Estimates for ideal, clean interfaces

| Formula | Theory | Remark | Work of separation [J/m²] |
|---|---|---|---|
| tetragonal MoO2(100) on a cubic YRh2(110) substrate | ML-predicted r²SCAN+rVV10 | - | 2.83 |
| cubic Ir(110) on a tetragonal AlInP2(112) [zincblende (110)] substrate | ML-predicted r²SCAN+rVV10 | this method failed a lab check: work of separation | 3.26 |
| rhombohedral Ba2NF(0001) on a monoclinic GdNbO4(010) substrate | ML-predicted r²SCAN+rVV10 | - | 1.15 |
| W(100) [Im-3m] on an orthorhombic CuSbS2(001) substrate | ML-predicted r²SCAN+rVV10 | this method failed a lab check: work of separation | 3.12 |
| cubic LaMg(100) on an orthorhombic CaSnO3(001) substrate | ML-predicted r²SCAN+rVV10 | this method failed a lab check: work of separation | 3.58 |
| tetragonal PtS(110) on a rhombohedral KLaO2(0001) substrate | ML-predicted r²SCAN+rVV10 | - | 0.62 |
| cubic YPd3(111) on a trigonal CaMg2As2(0001) substrate | ML-predicted r²SCAN+rVV10 | this method failed a lab check: work of separation | 1.56 |
| tetragonal IrO2(101) on a monoclinic Ni3Sn4(100) substrate | ML-predicted r²SCAN+rVV10 | - | 2.36 |
| hexagonal Tm(0001) on an orthorhombic RuGa2(001) substrate | ML-predicted r²SCAN+rVV10 | this method failed a lab check: work of separation | 3.51 |
| orthorhombic Li2PdO2(011) on an orthorhombic RuSb2(010) substrate | ML-predicted r²SCAN+rVV10 | - | 0.46 |
| tetragonal Ti5Se4(110) on a rhombohedral InSe(0001) substrate | ML-predicted r²SCAN+rVV10 | this method failed a lab check: work of separation | 0.36 |
| hexagonal AuSn(10-11) on a rhombohedral InSe(0001) substrate | ML-predicted r²SCAN+rVV10 | this method failed a lab check: work of separation | 0.41 |
| cubic LaPt2(110) on a tetragonal TiH2(112) substrate | ML-predicted r²SCAN+rVV10 | - | 2.39 |
| cubic YbHg(111) on a cubic Ta(110) substrate | ML-predicted r²SCAN+rVV10 | - | 2.51 |
| cubic Al(110) on a monoclinic Ni3Sn4(20-1) substrate | ML-predicted r²SCAN+rVV10 | - | 2.28 |
| hexagonal VB2(10-11) on a hexagonal Sr(10-10) substrate | ML-predicted r²SCAN+rVV10 | - | 1.97 |